Surrogate-model predictions for known or invented materials (not first-principles results).

* MgCeRbF₆ (P3̄1c): ML-r2SCAN+U spontaneous magnetization 0.079 T
* Fe₂TbRbO₅ (P6₃22): ML-r2SCAN+U shifted to the HSE06 gap birefringence Δn at 589 nm 0.044
* S₁₂H₁₉NO₇ (P2₁): ML-r2SCAN+rVV10 energy offset of the second conduction band from the first 0.02 eV
* Bi₃Fe₂Y₇Li₃ (Ima2): ML-r2SCAN DOS(EF) 0.369 per eV per atom
* In4SiAs2Te (I-42m): ML-r2SCAN+rVV10 volumetric mass density 5.38 g cm⁻³
* MgCa₃Br₈ (R3̄m): ML-r2SCAN+rVV10 energy offset of the second conduction band from the first 0.27 eV
* EuZnB5O10 (P21/c): ML-r2SCAN spontaneous magnetization 0.500 T
* Ga₃PtSc₂ (Cm): ML-r2SCAN ε2^inter(3 eV) 14.6
* AgPt₂Sc₂ (P6₃mc): ML-r2SCAN ωp,max 3.71 eV
* C30H37NS6 (P1): ML-r2SCAN+rVV10 shifted to the HSE06 gap long-wavelength index of refraction 1.89
* CsBa4Na7Li4Br20 (Cmc21): ML-r2SCAN+rVV10 estimated smallest valence-to-conduction band separation at the same k-point 4.86 eV
* Cu9Cd3SnAs3S13 (R3): ML-r2SCAN+rVV10 and r2SCAN integrated IR intensity (strongest peak) 962 km/mol